ML estimates for known or invented materials (not calculations).

ML-r²SCAN and r²SCAN+rVV10 gives Sb4O5F2 in P21/c, #14 a largest ω_LO among the polar modes of 805 cm⁻¹.
ML-r²SCAN+rVV10 and r²SCAN gives germanium tetrafluoride in I4/mmm, #139 a largest ω_LO among the polar modes of 814 cm⁻¹.
ML-r²SCAN+rVV10 and r²SCAN predicts that CdGeN3H6Cl3 in C2/c, #15 has a largest ω_LO among the polar modes of 3530 cm⁻¹.
ML-DFT (r2SCAN) predicts that ordered ZnTe0.875S0.125 in F-43m, #216 has a largest ω_LO among the polar modes of 273 cm⁻¹.
ML-r²SCAN+rVV10 and r²SCAN gives CdCN3H6Br3 in C2/c a largest ω_LO among the polar modes of 3642 cm⁻¹.
ML-r²SCAN and r²SCAN+rVV10 predicts that SrZnTe2 in I-42d has a largest ω_LO among the polar modes of 198 cm⁻¹.
ML-r²SCAN+rVV10 and r²SCAN gives ScTe6Br3 in Cccm a largest ω_LO among the polar modes of 252 cm⁻¹.
ML-r²SCAN and r²SCAN+rVV10 predicts that BaSrMgP2 in Cmc21, #36 has a largest ω_LO among the polar modes of 353 cm⁻¹.
ML-r²SCAN and r²SCAN+rVV10 predicts that CaSn4Te5 in I4/mmm, #139 has a largest ω_LO among the polar modes of 174 cm⁻¹.
ML-DFT (r2SCAN) predicts that Mn3ReO8 in P-3m1, #164 has a largest ω_LO among the polar modes of 829 cm⁻¹.
ML-DFT (r2SCAN) gives dipotassium oxide in Fm-3m, #225 a largest ω_LO among the polar modes of 343 cm⁻¹.
ML-DFT (r2SCAN) gives Cd2As6Pd3O20 in P21/c a largest ω_LO among the polar modes of 962 cm⁻¹.
ML-r²SCAN and PBEsol+U gives Sr15HgSn8O32 in Pm, #6 a largest ω_LO among the polar modes of 683 cm⁻¹.
ML-r²SCAN+U and HSE06 predicts that HgV2O4 in P21/m, #11 has a largest ω_LO among the polar modes of 760 cm⁻¹.
ML-DFT (r2SCAN) gives Sr4MnZr3O12 in P-1 a largest ω_LO among the polar modes of 774 cm⁻¹.
ML-DFT (r2SCAN) predicts that CaZr(PO4)2 in P-1, #2 has a largest ω_LO among the polar modes of 1229 cm⁻¹.
ML-r²SCAN+rVV10 and r²SCAN predicts that Sn7F16 in Cc, #9 has a largest ω_LO among the polar modes of 557 cm⁻¹.
ML-DFT (r2SCAN) gives MgZr2O5 in Pmmn, #59 a largest ω_LO among the polar modes of 831 cm⁻¹.
ML-r²SCAN+rVV10 and r²SCAN predicts that BiSbS3 in R3m, #160 has a largest ω_LO among the polar modes of 287 cm⁻¹.
ML-PBEsol+U gives NbSiO4 in I41md, #109 a largest ω_LO among the polar modes of 930 cm⁻¹.
ML-DFT (r2SCAN) predicts that CaMo2O7 in P21 has a largest ω_LO among the polar modes of 1012 cm⁻¹.
ML-r²SCAN+rVV10 and r²SCAN gives In3AsS3 in Cm, #8 a largest ω_LO among the polar modes of 360 cm⁻¹.
ML-r²SCAN and r²SCAN+rVV10 predicts that Ni(Se2)(As2Se6) in Cmce, #64 has a largest ω_LO among the polar modes of 313 cm⁻¹.
ML-DFT (r2SCAN) gives ordered MgTe0.6Se0.4 in P-3m1, #164 a largest ω_LO among the polar modes of 292 cm⁻¹.